ML-r2SCAN meta-GGA predicts that NbCr2/Ga2AsP(001) has an energy per unit interface area of 0.6 J/m2. ML-HSE06 hybrid DFT gives Zn3Ag2HgAu2Se8 in #42 an estimated bandgap energy of 0.0 eV. ML-r2SCAN meta-GGA predicts that Ga2PbO5 in Cmcm has a high-frequency dielectric constant ε_∞ (r2SCAN) of 4.6. ML-r²SCAN+rVV10 predicts that non-crystalline Te46Ga44Mg10 (remark: a learned potential made the glass) has an energy of formation ΔE_f of -0.4 eV atom⁻¹.